formula	symmetry	system	functional	remark	result
Sc21In21SiPRh15	P-62m	-	ML-r2SCAN	-	plasma frequency 2.54 eV
tetragonal AgAuGa2S4 (silver gold gallium sulfide)	I-4, tetragonal	-	ML-r2SCAN	without LO-TO splitting	highest zone-center phonon 360 cm⁻¹
trigonal PdCo2Be2Si (palladium cobalt beryllium silicide)	P-3m1, trigonal	-	ML-r2SCAN	-	formation energy -0.41 eV per atom
monoclinic RbLiZn3O4 (rubidium lithium zinc oxide)	Cm, monoclinic	-	ML-r2SCAN	-	electronic permittivity by r2SCAN 3.70
bcc Mo	-	isolated Zn solute atom	ML-r2SCAN	-	heat of solution from its element 0.47 eV
monoclinic C24Co5Cr5Ge16	Cc, monoclinic	-	ML-r2SCAN	-	bulk modulus 195 GPa
TiGa	Pm-3m	(210) surface	ML-r2SCAN	-	surface energy 1.69 J/m²
monoclinic C2H6CsF2Ga	C2/c, monoclinic	-	ML-r²SCAN+rVV10	-	hole mass 9.5 m_e
amorphous Ga55Al29Ni8B8 oxynitride with 46% N	-	-	ML-r²SCAN with HSE06's shift	a learned potential made the glass; this method failed a lab check	predicted Tauc gap 3.22 eV
melt-quenched amorphous Si0.62B0.15Sr0.15Al0.08OxNy (N/(N+O) = 0.58)	-	-	ML-r2SCAN	a learned potential made the glass	static dielectric constant 8.2
Nb2Ru3Bi2	R3m	-	ML-r2SCAN	without LO-TO splitting	highest zone-center phonon 233 cm⁻¹
crystalline Co3Ti/ZrO2 interface	-	-	ML-r2SCAN	a learned potential made the glass	unrelaxed work of separation 3.34 J/m²